Source of all values: a machine-learned model estimating the named method's output, not calculations or measurements. Some random noise has been added.

With exchange and correlation described by ML-estimated r2SCAN, the interfacial work of separation for the Ta(110)/HfO2(101) (tetragonal zirconia structure) boundary decorated with 3.0 atoms of S per square nanometre (remark: not checked against measurements) is 0.5 J/m2.
When Hf(0001) on CoSi(001) (FeSi structure) with 5.2e14 B atoms per square centimetre where the two meet (remark: this method has passed no lab check, and failed one on pairs that react) is treated with ML-estimated r2SCAN+rVV10, the work of adhesion (energy per area to part the interface into relaxed surfaces, leaving the impurity where the energy is lower) is 4.7 J/m2.
ML-estimated r2SCAN | a film of Cd(0001) on Al-ended Ti2AlN(0001) (211 MAX structure) with H at a dose of 5.6e14 cm^-2 at the interface (remark: not checked against measurements) | interfacial work of separation (both surfaces relaxed, impurity retained by the one that binds it more strongly) | about 0.92 J/m²
At the ML-estimated r2SCAN level, the relaxed work of separation for Pt(111) bonded to rutile-type GeO2(101) with 5.4e14 Si atoms per square centimetre in between (remark: not checked against measurements) is 1.59 J/m².
For W-ended tungsten carbide-type WC(0001) covered first with 13.7 atoms/nm² of O and then with Ag(111) (remark: this method has passed no lab check, and failed one on pairs that react), the ML-estimated r2SCAN+rVV10 work of separation is 0.9 J/m2.
In the case of the Ir(001)/RuB2(110) (ruthenium diboride structure) stack with 11.4 atoms of S per square nanometre between the layers (remark: this method has passed no lab check, and failed one on pairs that react), the work of separation (relaxed, with the impurity staying on whichever surface gives the lower energy) from ML-estimated r2SCAN+rVV10 is 1.2 J/m2.
The ML-estimated r2SCAN+rVV10 functional places the relaxed work of separation for the Al3Sc(111)/Sn-ended Zr2SnC(0001) (211 MAX structure) interface with B at a dose of 6.3e14 cm^-2 (remark: this method has passed no lab check, and failed one on pairs that react) at about 1.40 J/m2.
